Machine-learning estimates (not calculations):

melt-quenched amorphous Nb₂O₅–Ta₂O₅–Al₂O₃ (74 mol% Nb₂O₅, 21 mol% Ta₂O₅, 5 mol% Al₂O₃) was studied in ML-r2SCAN+rVV10 (remark: a learned potential made the glass), where its volumetric mass density equals 4.75 g cm⁻³.

P-4m2 AlGaAs2(100) [zincblende (110)] on Ia-3 Mg3P2(100) was studied in ML-r2SCAN+rVV10 with HSE06 band edges, where its valence band lineup (film measured from the substrate) equals 0.74 eV.

Rb migration by the interstitial mechanism in NaRbCdBr4 in Imma (charge: 1, path: the easiest) was studied in ML-HSE06 on a learned potential's paths, where its migration barrier equals 0.08 eV.

the NaBaAs(100) surface in Pnma was studied in ML-r²SCAN, where its E_vac − E_VBM equals 2.17 eV.

In5Ga3Co3Sn4 in P-3m1 was studied in ML-r²SCAN, where its incompressibility equals 73 GPa.

melt-quenched amorphous Hf₀.₉Al₀.₁O₁.₀₈N₀.₅₈ was studied in ML-r2SCAN with HSE06's shift (remark: a learned potential made the glass; this method failed a lab check), where its predicted Tauc bandgap Eg equals 3.59 eV.

The (110) surface of PdYSb in P213 was studied in ML-r²SCAN, where its workfunction equals 3.68 eV.

Within ML-r2SCAN+rVV10 with HSE06 band edges, the cubic SrSe(100)/tetragonal NdOBr(001) heterojunction (remark: 4f levels left out) is found to have a valence band lineup (film measured from the substrate) of 2.82 eV.

Within ML-r2SCAN+rVV10, Ti₂ReHg in Fm-3m is found to have an incompressibility of 184 GPa.

SrB₂O₄ in Pbcn was studied in ML-r2SCANh, where its electronic contribution to the dielectric constant equals 2.58.

Within ML-r²SCAN, La₂Cd₉In₃Hg₃ in P-3m1 is found to have an incompressibility of 55 GPa.

amorphous Al11Si15Te65Se9 was studied in ML-r2SCAN+rVV10 (remark: a learned potential made the glass), where its volumetric mass density equals 4.69 g cm⁻³.